Tb2Al2SiNi7Sn2 in Fm-3m, cubic, V_Tb⁰, Tb-rich growth conditions
functional: ML-r²SCAN
defect formation enthalpy ΔH_f: 2.54 eV

junction between InxAl1−xSb (x = 0.1875) and AlAs1−xSbx (x = 0.8125) on a (110) InP substrate
functional: ML-HSE06 + SOC
remark: this method failed a lab check
valence band offset (In0.1875Al0.8125Sb relative to AlAs0.1875Sb0.8125): 0.33 eV

ScHf3Ge4 in I-43m, cubic
functional: ML-r²SCAN
shear modulus μ: 51 GPa

cubic YH2(111)/tetragonal La2Pd2O5(110)
functional: ML-r2SCAN+rVV10 with HSE06 band edges
remark: this method failed a lab check
n-SBH: 0.67 eV

Ti2CrGa5 in P4/mmm, tetragonal
functional: ML-r²SCAN
predicted energy gap: 0.00 eV

Hf2MnGa in P21/m, monoclinic
functional: ML-r²SCAN
predicted energy gap: 0.00 eV

fcc Cu(100) with a rhombohedral AlF3(10-14) overlayer
functional: ML-r2SCAN+rVV10
remark: this method failed a lab check
work of separation per unit area: 0.73 J m-2

LaMn3AlN4 in I41/a, tetragonal, Sr_La
functional: ML-HSE
remark: further charges may be stable
(0/−1) thermodynamic transition level above the valence band edge: 0.15 eV

KLaZrO4 in P-421m, Mg on La's site, in the growth that favours it most
functional: ML-r2SCAN with HSE06 band edges
remark: further charges may be stable
formation energy with the Fermi level at midgap: 0.97 eV

a-In14As22Sb24Se40
functional: ML-r2SCAN+rVV10
remark: a learned potential made the glass
E_form: -0.18 eV per atom

BaAg2Pt (010) surface in Cmcm, orthorhombic
functional: ML-r²SCAN
r²SCAN ΔE_ads(H): -0.32 eV

interface between TiTe and N-terminated diamond(001)
functional: ML-r2SCAN with HSE06 band edges
remark: this method failed a lab check
n-SBH: 3.26 eV

a-Si0.81B0.19O0.331N1.049
functional: ML-r2SCAN with HSE06's shift
remark: a learned potential made the glass; this method failed a lab check
predicted E_g (Tauc): 4.62 eV

PbRhTeO6 (10-10) surface in P-31c, trigonal
functional: ML-r²SCAN
specific surface energy: 0.87 J m-2

rhombohedral CuInO2(01-12) with a zinc-blende BeTe(110) overlayer
functional: ML-r2SCAN+rVV10
remark: this method failed a lab check
work of separation per unit area: 0.90 J m-2

AlSi/a-Al2O3, with 2 interfacial O atoms per nm²
functional: ML-r²SCAN
remark: a learned potential made the glass
unrelaxed W_ad: 2.34 J m-2

MgSnI4 in P-3m1, trigonal
functional: ML-HSE
predicted energy gap: 2.63 eV

junction between GaAs and GaAs1−xPx (x = 0.4375) on a (001) GaP0.5Sb0.5 substrate
functional: ML-HSE06 + SOC
remark: this method failed a lab check
valence band offset (GaAs relative to GaAs0.5625P0.4375): 0.09 eV

ZnPt3O6 in P4212, tetragonal
functional: ML-r²SCAN
mean κ_lat at room temperature with no phonon–isotope scattering (r2SCAN phonon BTE): 20.0 W m-1 K-1

TiSeBr (001) surface in Pmmn, orthorhombic
functional: ML-r2SCAN+rVV10
electron work function: 5.31 eV

B4As2O9 in P3
functional: ML-r²SCAN
hole effective mass m_h*: 2.41 m_0

Be4GeN4 in Pmma, orthorhombic
functional: ML-r²SCAN
formation energy: -0.93 eV per atom

amorphous 37La2O3·63SiO2
functional: an ML model of a learned potential
ρ: 4.74 g cm⁻³

Bi3ScO6 (21-34) surface in R-3, rhombohedral
functional: ML-r²SCAN
ionization potential (IP): 4.72 eV

interface between ZrRu and c-BN(110)
functional: ML-r²SCAN
interface energy: 3.11 J m-2

junction between SrZrO3 and KTaO3 on a (001) GdScO3 substrate
functional: an ML model of a dielectric-dependent hybrid + SOC
remark: this method failed a lab check
valence band offset (SrZrO3 relative to KTaO3): -0.20 eV

Th3SeS2 in I4/mmm, tetragonal, V_S⁰, S-rich growth conditions
functional: ML-r²SCAN
defect formation enthalpy ΔH_f: 4.34 eV

Ti3Tl/a-HfO2, with 2 interfacial O atoms per nm²
functional: ML-r²SCAN
remark: a learned potential made the glass
unrelaxed W_ad: 3.22 J m-2

P6/mmm SrPd5(10-10) on C2/m Ga2O3(100)
functional: ML-r2SCAN+rVV10 with HSE06 band edges
remark: this method failed a lab check
n-SBH: 0.26 eV

interface between K and 6H-SiC(0001)
functional: ML-r2SCAN with HSE06 band edges
remark: this method failed a lab check
n-SBH: 0.68 eV

Sc5SbTe4 (001) surface in I4/m, tetragonal
functional: an ML model of the study of adsorption in HSE06+D4 (starting from r2SCAN's structures)
energy change on oxygen adsorption using the HSE06 hybrid functional with Grimme's D4 dispersion: -0.98 eV

KPuP2Se6 in P212121, orthorhombic
functional: ML-r2SCAN+rVV10
effective mass of electrons: 15.7 m_0